ZnSi2BiAu4 in R-3m by ML-r2SCAN meta-GGA => enthalpy of formation 0.04 eV atom⁻¹
PbCa2SbO6 in P21/c by ML-r2SCAN meta-GGA => enthalpy of formation -2.16 eV atom⁻¹
ZnAu2SiSe4 in I-4 by ML-HSE06 hybrid DFT => enthalpy of formation -0.35 eV atom⁻¹
terbium platinum oxide Tb2Pt2O7 in Fd-3m by ML-HSE06 hybrid DFT => enthalpy of formation -2.10 eV atom⁻¹
MgTi3Au4 intermetallic in R-3m by ML-r2SCAN meta-GGA => enthalpy of formation -0.48 eV atom⁻¹
Ru3Pt intermetallic in Pmmn by ML-r2SCAN meta-GGA => enthalpy of formation 0.01 eV atom⁻¹
calcium copper cobalt oxide Ca2Cu5CoO8 in C2/c by ML-r²SCAN+U => enthalpy of formation -1.45 eV atom⁻¹
Fr2In2O9As2 in P-1 by ML-r2SCAN meta-GGA => enthalpy of formation -1.72 eV atom⁻¹